Approximate values: calculated results with some random noise added.

Approximate DFT-r2SCAN predicts the lowest energy found at a separation of 4.01 Å relative to the nearest-neighbor pair (charge state 0) for a F dopant on an O site neighboring a Mg dopant on an In site in bixbyite indium(III) oxide (Ia-3) to be about 0.43 eV.
For the segregation energy relative to the bulk for the B-on-Si defect in atomic layer 5 (site 2, next to 4 Si atoms) of the Si/amorphous Ti₀.₅₀Si₀.₅₀ junction, sample 20, the approximate r2SCAN (VASP, relaxed, k points: 4) value is -0.1 eV.
The p-type SBH obtained with approximate r2SCAN+rVV10 with HSE06 band edges for PrMg (100) on tetragonal HfO₂ (001) (remark: this method failed a lab check: a barrier's change between two metals on one substrate; 4f levels left out) is 4.86 eV.
System: an Al dopant on a Si site neighboring an As dopant on a Si site in α-quartz silica (P3₂21); functional: approximate DFT-HSE06; Eb for neutral pair from neutral constituents (positive if bound): 4.2 eV.
The entry for Mo on H-terminated diamond(001) (remark: this method failed its lab check) records the approximate r2SCAN with HSE06 band edges p-type SBH as about 0.58 eV.
For the junction between Al₀.₉₃₇₅Ga₀.₀₆₂₅N and In₀.₀₆₂₅Ga₀.₉₃₇₅N, coherently strained to (0001)-oriented GaN, we find the approximate HSE06+SOC conduction band offset ΔEc (positive if lower in Al₀.₉₃₇₅Ga₀.₀₆₂₅N) to be about -1.26 eV.
Approximate HSE06+SOC n-SBH change for In for Ge in plane 5 (site 3, with 2 Ge and 2 Si as neighbours) at a contact of amorphous Ti0.50(Si,Ge)0.50 on Si0.5Ge0.5, sample 10: about 0.64 eV.
The approximate HSE06+SOC number for the valence band offset ΔEv (positive if lower in Si₀.₉₆₈₇₅Ge₀.₀₃₁₂₅) of Si0.28125Ge0.71875/Si0.96875Ge0.03125 on Si(001) is about 0.98 eV.
When substitutional B on Ge or Si sites at the Si/Si₀.₇₅Ge₀.₂₅(001) heterointerface (incorporated dose: 1.66x10^14 at/cm2) (remark: the alloy is an ordered stand-in) is treated with approximate DFT-r2SCAN, the dopant energy on the Ge sublattice deep inside Si₀.₇₅Ge₀.₂₅, relative to the primary interface site is 0.0 eV.
We consider ZrAl₃ (001) covered by TiSi₂ (001) [Fddd], for which the approximate r2SCAN+rVV10 work of separation per unit area is about 3.03 J/m².
Turning to ML MoSSe (S side down) contacted by NiAl (110), the approximate r2SCAN+rVV10 ideal work of separation (unrelaxed) amounts to about 1.17 J/m².
When a Mg dopant on a Hf site neighboring a Si dopant on a Hf site in polar orthorhombic hafnia (Pca2₁) (remark: the host may rearrange around Mg_Hf–Si_Hf(0); the host may rearrange around Mg_Hf(0)) is treated with approximate DFT-HSE06, the Eb for neutral pair from neutral constituents (positive if bound) is about 2.10 eV.
